# Learned estimates of DFT results for real and hypothetical materials

ML-r2SCAN+rVV10 run on trigonal Zn2CaSb2 in P-3m1, #164 finished: mean lattice thermal conductivity with one isotope of each element at 300 K by the Boltzmann equation in r2SCAN = 4 W/(m K)
ML-r2SCAN+rVV10 run on orthorhombic Li2Al2CdSiHgS8 in Pmn21, #31, at 300 K finished: isotopically pure lattice thermal conductivity = 1.8 W/(m K)
ML-r²SCAN run on cubic AgIrEuH6 in F-43m, #216, at 300 K finished: isotopically pure lattice thermal conductivity = 3.2 W/(m K)
ML-r2SCAN+rVV10 run on triclinic Bi3TiRbCs2S8 in P1, #1, at 300 K finished: isotopically pure lattice thermal conductivity = 0.4 W/(m K)
ML-r²SCAN run on orthorhombic Sn3SrS4 in C222, #21, at 300 K finished: isotopically pure lattice thermal conductivity = 1.0 W/(m K)
ML-r2SCAN+rVV10 run on orthorhombic MoBiCsSe5 in Pmna, #53 finished: mean lattice thermal conductivity with one isotope of each element at 300 K by the Boltzmann equation in r2SCAN = 0.5 W/(m K)
ML-r²SCAN run on rhombohedral Sc2Ca2O5 in R3m, #160, at 300 K finished: isotopically pure lattice thermal conductivity = 6 W/(m K)
ML-r²SCAN run on tetragonal SrBa2Ge2O7 in I4/mmm, #139, at 300 K finished: isotopically pure lattice thermal conductivity = 5 W/(m K)
ML-r²SCAN run on orthorhombic Sn2CaO5 in Cmcm, #63 finished: mean lattice thermal conductivity with one isotope of each element at 300 K by the Boltzmann equation in r2SCAN = 5 W/(m K)
ML-r²SCAN run on tetragonal ZrCa2O4 in P4122, #91 finished: mean lattice thermal conductivity with one isotope of each element at 300 K by the Boltzmann equation in r2SCAN = 9 W/(m K)
ML-r²SCAN run on trigonal RuNa3O5 in P312, #149 finished: mean lattice thermal conductivity with one isotope of each element at 300 K by the Boltzmann equation in r2SCAN = 1.6 W/(m K)
ML-r2SCAN+rVV10 run on orthorhombic SnZrTe3 in Pnma, #62 finished: mean lattice thermal conductivity with one isotope of each element at 300 K by the Boltzmann equation in r2SCAN = 1.1 W/(m K)